WTaSe (No. 164); ML-r²SCAN; elastic shear modulus: 33 GPa
CuFeLaSi2 (No. 119), (001) face; ML-r²SCAN; γ_surf: 1.5 J/m^2